Calculated results with some random noise added

## GaN, defect pair of Be substituting for Ga and In substituting for Ga (Be(Ga)–In(Ga))
approximate DFT-HSE06 results
transition level ε(0/−) measured from the VBM: 0.62 eV

## β-Ga2O3 (space group C2/m), Ca on Ga's site next to In on Ga's site
approximate DFT-HSE06 results
transition level ε(0/−) measured from the VBM: 0.95 eV

## zircon (ZrSiO₄), N substituting for O (N(O))
approximate DFT-HSE06 results
transition level ε(+/0) measured from the VBM: 0.91 eV

## alpha-quartz SiO2 (space group P3221), N on O's site
approximate DFT-HSE06 results
transition level ε(0/−) measured from the VBM: 3.89 eV

## monoclinic HfO₂, defect pair of Mg substituting for Hf and Ta substituting for Hf (Mg(Hf)–Ta(Hf))
approximate DFT-HSE06 results
transition level ε(2−/3−) measured from the VBM: 5.37 eV

## 4H-SiC (space group P63mc), interstitial O next to interstitial O
approximate DFT-HSE06 results
remark: O_i–O_i(+2) can rearrange into a lower defect
transition level ε(2+/0) measured from the VBM: 0.43 eV

## hexagonal BN, antisite B on the N sublattice (B(N))
approximate DFT-HSE06 results
transition level ε(−/2−) measured from the VBM: 4.3 eV

## m-ZrO₂, defect pair of Ge substituting for Zr and Hf substituting for Zr (Ge(Zr)–Hf(Zr))
approximate DFT-HSE06 results
transition level ε(+/0) measured from the VBM: -0.03 eV

## diamond cubic Si (space group Fd-3m), vacancy of Si next to interstitial O
approximate DFT-HSE06 results
transition level ε(+/0) measured from the VBM: -0.01 eV

## cubic BAs (space group F-43m), defect pair of the B vacancy and a H interstitial (V(B)–Hᵢ)
approximate DFT-HSE06 results
remark: at or just beyond a band edge in HSE06
transition level ε(+/0) measured from the VBM: 0.28 eV

## theta-Al2O3 (space group C2/m), vacancy of O next to a vacancy of O
approximate DFT-HSE06 results
transition level ε(0/−) measured from the VBM: 5.82 eV

## sinoite (Si₂N₂O), defect pair of antisite O on the N sublattice and a H interstitial (O(N)–Hᵢ)
approximate DFT-HSE06 results
remark: O_N–H_i(+2) is lower with its parts further apart
transition level ε(2+/0) measured from the VBM: 1.74 eV

## GaSb, defect pair of Te substituting for Sb and the Sb vacancy (Te(Sb)–V(Sb))
approximate DFT-HSE06 results
remark: Te_Sb–v_Sb(0) can rearrange into a lower defect; the host may rearrange around Te_Sb–v_Sb(0); Te_Sb–v_Sb can rearrange into a lower defect
transition level ε(0/2−) measured from the VBM: 0.98 eV

## Cu2O (space group Pn-3m), Zn on Cu's site next to a vacancy of O
approximate DFT-HSE06 results
transition level ε(+/0) measured from the VBM: 1.68 eV

## beta-Si₃N₄, defect pair of C substituting for N and C substituting for Si (C(N)–C(Si))
approximate DFT-HSE06 results
transition level ε(0/−) measured from the VBM: 2.43 eV

## zinc-blende InP (space group F-43m), O on P's site next to a vacancy of In
approximate DFT-HSE06 results
remark: O_P–v_In can rearrange into a lower defect
transition level ε(0/−) measured from the VBM: 0.47 eV

## c-In₂O₃, defect pair of C substituting for O and Zn substituting for In (C(O)–Zn(In))
approximate DFT-HSE06 results
remark: C_O–Zn_In(+5) may not be converged
transition level ε(5+/3+) measured from the VBM: 1.98 eV

## AlN, defect pair of C substituting for N and Ge substituting for Al (C(N)–Ge(Al))
approximate DFT-HSE06 results
transition level ε(0/2−) measured from the VBM: 5.18 eV

## HfZrO₄ (space group Pc), defect pair of Al substituting for Zr and Ta substituting for Hf (Al(Zr)–Ta(Hf)), atomically ordered alloy
approximate DFT-HSE06 results
remark: the host may rearrange around Al_Zr–Ta_Hf(+2)
transition level ε(2+/+) measured from the VBM: -0.07 eV

## zircon-type HfSiO₄, defect pair of antisite Si on the Hf sublattice and the Hf vacancy (Si(Hf)–V(Hf))
approximate DFT-HSE06 results
transition level ε(−/2−) measured from the VBM: 1.41 eV

## 2H-WSe2 (space group P63/mmc), Mo on W's site next to a vacancy of W
approximate DFT-HSE06 results
transition level ε(0/−) measured from the VBM: 0.07 eV